* Ni3MnRh3 (space group R-3m): ML-r2SCAN highest spin moment in any atom-centred sphere 3.74 μ_B
* Mn4AuIrN2 (space group Amm2): ML-r2SCAN highest spin moment in any atom-centred sphere 3.42 μ_B
* Ta4Mo3Re (space group Pmmm): ML-r2SCAN highest spin moment in any atom-centred sphere 0.41 μ_B
* Be2Cr3Si3Ni3C4 (space group P4/mmm): ML-r2SCAN highest spin moment in any atom-centred sphere 1.48 μ_B
* CrFe5Ge4 (space group P4/mmm, #123): ML-r2SCAN highest spin moment in any atom-centred sphere 2.69 μ_B
* CsVF3 (space group P63/mmc): ML-r2SCAN+U highest spin moment in any atom-centred sphere 2.27 μ_B
* Zn2NiScO6 (space group I4/mmm, #139): ML-r2SCAN+U highest spin moment in any atom-centred sphere 0.86 μ_B
* SrCrFe2C6 (space group R-3c): ML-r2SCAN+U highest spin moment in any atom-centred sphere 2.07 μ_B
* Pu2PtAt8 (space group C2/m, #12): ML-r2SCAN+U+rVV10 highest spin moment in any atom-centred sphere 4.71 μ_B
* La5Co5O13 (space group P4/m, #83): ML-r2SCAN highest spin moment in any atom-centred sphere 2.41 μ_B
* V5Al4 (space group P63/mcm, #193): ML-r2SCAN highest spin moment in any atom-centred sphere 1.39 μ_B
* Ba4Sr9Mn6W6O37 (space group R-3m): ML-r2SCAN+U highest spin moment in any atom-centred sphere 4.20 μ_B
* BaFeIrSb2 (space group I-4m2, #119): ML-r2SCAN highest spin moment in any atom-centred sphere 2.93 μ_B
* ZrAlFe4Ni6 (space group P1): ML-r2SCAN highest spin moment in any atom-centred sphere 2.91 μ_B
* CeIrFe3 (space group I4mm, #107): ML-r2SCAN highest spin moment in any atom-centred sphere 2.88 μ_B
* TiOFe (space group Pmmn, #59): ML-r2SCAN highest spin moment in any atom-centred sphere 2.61 μ_B
* Sr10GeRu4PtO24 (space group P2, #3): ML-r2SCAN highest spin moment in any atom-centred sphere 1.49 μ_B
* RbLuMnSe3 (space group Cmcm): ML-r2SCAN+rVV10 highest spin moment in any atom-centred sphere 4.11 μ_B
* Sc2Cr4Zn3N3 (space group C2/c, #15): ML-r2SCAN highest spin moment in any atom-centred sphere 1.99 μ_B
* Mg2NiIn (space group P63/mmc, #194): ML-r2SCAN highest spin moment in any atom-centred sphere 0.36 μ_B
* F10NiSi5 (space group C2, #5): ML-r2SCAN highest spin moment in any atom-centred sphere 0.67 μ_B
* NaFeF5 (space group C2/c): ML-r2SCAN+U highest spin moment in any atom-centred sphere 3.28 μ_B
* MnVSbO6 (space group P3m1, #156): ML-r2SCAN+U highest spin moment in any atom-centred sphere 4.21 μ_B
* SrCoP (space group P4/nmm, #129): ML-r2SCAN+rVV10 highest spin moment in any atom-centred sphere 0.55 μ_B
* Nb2TaIr5 (space group P-3m1, #164): ML-r2SCAN highest spin moment in any atom-centred sphere 0.35 μ_B
* TiCo5Te3 (space group P21/m): ML-r2SCAN highest spin moment in any atom-centred sphere 1.73 μ_B
* YCo2Ga3 (space group Cmcm, #63): ML-r2SCAN highest spin moment in any atom-centred sphere 1.05 μ_B
* C22F20Mn2Mg4O12As2 (space group P-1, #2): ML-r2SCAN+rVV10 highest spin moment in any atom-centred sphere 3.69 μ_B
* MnAlB3O7 (space group Pmm2, #25): ML-r2SCAN+U highest spin moment in any atom-centred sphere 4.18 μ_B
* Ta4FeBiN6 (space group Fm-3m, #225): ML-r2SCAN highest spin moment in any atom-centred sphere 2.93 μ_B
* Ra6CrMnO8 (space group P4/mmm, #123): ML-r2SCAN+U highest spin moment in any atom-centred sphere 3.83 μ_B
* Cs3Mo2I9 (space group P63/mmc, #194): ML-r2SCAN+U+rVV10 highest spin moment in any atom-centred sphere 2.43 μ_B